ML-r2SCAN meta-GGA predicts that DyPdBi (F-43m, #216) has a vibrational Helmholtz free energy at 1000 K of -501 meV/atom.
ML-r2SCAN shifted to the HSE06 gap predicts that SnSb(PO4)3 (R3c, #161) has a birefringence Δn at 589 nm of 0.0068.